A fitted model's guesses for known or invented materials (not simulated directly):

1. GdSi–InGaAs<sub>2</sub>(110) interface: ML-r2SCAN interfacial energy -0.45 J/m2
2. Mo on AlGaAs2(110): ML-r2SCAN interfacial energy 1.39 J/m2
3. VPd2 on α-Ga2O3(0001): ML-r2SCAN interfacial energy 1.15 J/m2
4. ScRh–GaSb(100) interface: ML-r2SCAN interfacial energy 0.51 J/m2
5. LaS–BeTe(110) interface: ML-r2SCAN interfacial energy -0.07 J/m2
6. V<sub>3</sub>Si–BP(110) interface: ML-r2SCAN interfacial energy 1.32 J/m2
7. ZrB<sub>12</sub>–Ge(100) interface: ML-r2SCAN interfacial energy 1.51 J/m2
8. TiNi–ZnTe(110) interface: ML-r2SCAN interfacial energy 0.57 J/m2